Machine-learning estimates, not calculations

With ML-predicted HSE06, we obtain for interstitial Co immediately neighbouring an extra Cu atom between lattice sites in monoclinic HfO2 (remark: shallow levels aren't counted) a (+3/+2) level measured from the valence band maximum of 2.49 eV.

Calculations on Mg on In's site next to Ni on In's site in bixbyite In2O3 in Ia-3 with surrogate HSE06 (remark: shallow levels aren't counted) yield a 0/-1 transition level relative to the CBM (downward) of 1.27 eV.

Calculations on interstitially diffusing Al [+3] in tetragonal ZrO2 with ML-r2SCAN yield a kinetic barrier to long-range diffusion of 2.19 eV.

With surrogate HSE06, we obtain for a nearest-neighbor pair of Fe at an Al site and As on the Al site in wurtzite AlN in P63mc a pair binding energy for a Fermi level at the valence band's top of -0.39 eV.

With surrogate HSE06, we obtain for substitutional Mo on the Ga sublattice paired with Sr on the Ga site in β-Ga2O3 in C2/m a complex binding energy, Mo_Ga(+1) + Sr_Ga(-1) → Mo_Ga–Sr_Ga(0) of 0.51 eV.

Calculations on Bi on C's site next to Se on Si's site in 4H-SiC with estimated HSE06 (remark: shallow levels aren't counted) yield a +2/+1 level, VBM-referenced of 1.21 eV.

With ML-r2SCAN, we obtain for Se migration by the vacancy mechanism in Ge in Fd-3m (diamond-cubic, on Ge's site, paired with a vacancy of Ge, charge 0) a rate-limiting migration barrier of 1.47 eV.

Calculations on mobile interstitial Sn in charge state +2 in LaAlO3 in R-3c (rhombohedral) with ML-predicted HSE06 yield a kinetic barrier to long-range diffusion of 1.37 eV.

With surrogate HSE06, we obtain for the Ga monovacancy and the Hf-on-Ga substitution on neighbouring sites in wurtzite GaN (remark: shallow levels aren't counted) a E(0/-1) − E_VBM of 1.38 eV.

With estimated HSE06, we obtain for Al occupying one Hf site in the first coordination shell of B on the Zr sublattice in HfZrO4 in Pc (an ordered alloy) (remark: shallow levels aren't counted) a ε(0/-2) above the valence band maximum of 1.51 eV.

Calculations on a K interstitial next to interstitial Si in α-quartz SiO2 with estimated HSE06 (remark: shallow levels aren't counted) yield a 0/-1 ionization level above the VBM of 7.02 eV.

With surrogate HSE06, we obtain for substitutional Fe on the Al site immediately neighbouring an extra Be atom between lattice sites in corundum (Al2O3) a complex binding energy with E_F at the conduction band's bottom of 1.06 eV.

Calculations on Be on Si's site next to La on Hf's site in hafnon, HfSiO4 with ML-HSE06 yield a binding energy (positive if they attract) (Be_Si(+1) + La_Hf(0) → Be_Si–La_Hf(+1)) of 1.24 eV.

Calculations on the As_Y-Ta_Y complex in cubic Y2O3 in Ia-3 with estimated HSE06 yield a binding energy when E_F lies at mid-gap of 0.59 eV.

With ML-predicted HSE06, we obtain for a complex of Nb on the Si site and Zn replacing a Si atom in ZrSiO4 in I41/amd a binding energy with the Fermi level at mid-gap of 0.82 eV.

With ML-estimated HSE06, we obtain for Al on In's site next to Ta on Ga's site in In0.5Ga0.5As, with In and Ga in alternate (001) planes (the real alloy is mostly random) a complex binding energy, Al_In(0) + Ta_Ga(+1) → Al_In–Ta_Ga(+1) of -0.01 eV.